Estimated by a model fitted to DFT

1. rhombohedral HgIn(011̄2)/tetragonal tin dioxide (110): estimated r2SCAN+rVV10 (remark: this method failed a lab check: work of separation) work of separation (WoS) 1.1 J/m²
2. orthorhombic SrSn(001)/rhombohedral nickel bromide (0001): estimated r2SCAN+rVV10 (remark: this method failed a lab check: work of separation) work of separation (WoS) 0.4 J/m²
3. cubic TbHg(100)/cubic cobalt chromite (100): estimated r2SCAN+rVV10 (remark: this method failed a lab check: work of separation) work of separation (WoS) 4 J/m²
4. orthorhombic magnesium silicon nitride (010)/tetragonal hafnium oxide (001): estimated r2SCAN+rVV10 work of separation (WoS) 3 J/m²
5. Fm-3m InTe(111) on P63/mcm Hf5Ge3(0001): estimated r2SCAN+rVV10 work of separation (WoS) 2.9 J/m²
6. hexagonal aluminum nitride (101̄0)/monoclinic SrBiO₃(011): estimated r2SCAN+rVV10 work of separation (WoS) 2.4 J/m²
7. cubic sodium(100)/cubic LuRh₂(110): estimated r2SCAN+rVV10 work of separation (WoS) 1.6 J/m²
8. cubic platinum(110)/tungsten(100) [Im3̄m]: estimated r2SCAN+rVV10 work of separation (WoS) 6.3 J/m²
9. zinc(0001) on lead(II) oxide (001) (litharge type): estimated r2SCAN+rVV10 (remark: this method failed a lab check: a work of adhesion's change between two substrates) interfacial cleavage energy 0.3 J/m²
10. tetragonal titanium trialuminide (001)/cubic beryllium telluride (110): estimated r2SCAN+rVV10 (remark: this method failed a lab check: work of separation) work of separation (WoS) 1.4 J/m²
11. hexagonal tantalum digermanide (0001)/rhombohedral GST124(0001): estimated r2SCAN+rVV10 (remark: this method failed a lab check: work of separation) work of separation (WoS) 1.1 J/m²
12. cobalt(0001) on Ca-ended calcium zirconate (010) (orthorhombic perovskite type): estimated r2SCAN+rVV10 (remark: this method failed a lab check: a work of adhesion's change between two substrates) interfacial cleavage energy 1.2 J/m²
13. orthorhombic chromium tetraboride (100)/tetragonal Ca₂ZnN₂(001): estimated r2SCAN+rVV10 (remark: this method failed a lab check: work of separation) work of separation (WoS) 2.5 J/m²
14. I4/m CsAgO(110) on P2/c YTaO4(001): estimated r2SCAN+rVV10 work of separation (WoS) 0.5 J/m²
15. hexagonal zirconium monotelluride (101̄1)/tetragonal NiSi₃P₄(102): estimated r2SCAN+rVV10 (remark: this method failed a lab check: work of separation) work of separation (WoS) 2.1 J/m²
16. cubic HoTl(110)/cubic NbRh₃(111): estimated r2SCAN+rVV10 work of separation (WoS) 3.5 J/m²
17. cubic ThGe(100)/orthorhombic barium zinc fluoride (010): estimated r2SCAN+rVV10 (remark: this method failed a lab check: work of separation) work of separation (WoS) 0.8 J/m²
18. P-3m1 TiS2(0001) on P-43m Cu3TaTe4(110): estimated r2SCAN+rVV10 work of separation (WoS) 0.4 J/m²
19. P4/mmm TaRu(111) on P-1 Bi4O7(010): estimated r2SCAN+rVV10 (remark: this method failed a lab check: work of separation) work of separation (WoS) 4 J/m²
20. P4/nmm Ta2Se(001) on P63/mmc Mg(0001): estimated r2SCAN+rVV10 work of separation (WoS) 0.6 J/m²
21. orthorhombic tungsten ditelluride (001)/cubic mercury polonide (100): estimated r2SCAN+rVV10 work of separation (WoS) 0.3 J/m²
22. P4/mmm MnAl(201) on Cc Ga2Se3(010): estimated r2SCAN+rVV10 (remark: this method failed a lab check: work of separation) work of separation (WoS) 1.4 J/m²
23. tetragonal barium tungstate (001)/rhombohedral NaErS₂(101̄4): estimated r2SCAN+rVV10 work of separation (WoS) 0.8 J/m²
24. P-6m2 InSe(0001) on Fm-3m Rb2PtCl6(100): estimated r2SCAN+rVV10 work of separation (WoS) 0.1 J/m²
25. platinum(001) on Si-ended ruthenium monosilicide (111) (caesium chloride type): estimated r2SCAN+rVV10 (remark: this method has passed no lab check, and failed one on pairs that react) interfacial cleavage energy 4.6 J/m²
26. hexagonal tantalum disulfide (0001)/orthorhombic palladium monosilicide (101): estimated r2SCAN+rVV10 work of separation (WoS) 1.2 J/m²
27. Pm-3m CsAu(110) on P4/nmm LaCuOSe(102): estimated r2SCAN+rVV10 work of separation (WoS) 0.6 J/m²
28. monoclinic Nb₂Se(001)/cubic germanium(111): estimated r2SCAN+rVV10 (remark: this method failed a lab check: work of separation) work of separation (WoS) 1.2 J/m²
29. cubic SrTl(111)/cubic YPd₃(100): estimated r2SCAN+rVV10 work of separation (WoS) 2.6 J/m²
30. orthorhombic BaAg₂(112)/cubic NdZn(110): estimated r2SCAN+rVV10 work of separation (WoS) 1.5 J/m²
31. cubic platinum(100)/orthorhombic Pd₃Te₂(021): estimated r2SCAN+rVV10 work of separation (WoS) 3 J/m²
32. tetragonal tin(101)/cubic calcium fluoride (111): estimated r2SCAN+rVV10 (remark: this method failed a lab check: work of separation) work of separation (WoS) 0.3 J/m²